formula  symmetry  case  theory  surface energy γ [J/m2]
Cl2O4 (1 1 3)  No. 81  -  ML-r2SCAN+rVV10  0.13
La2ZnO4  Fd-3m  (311) surface  ML-r²SCAN  0.56
RuFe2B4  Immm  (103) surface  ML-PBEsol  2.41
La2CrN3 (1 3 0)  No. 71  -  ML-r²SCAN  1.11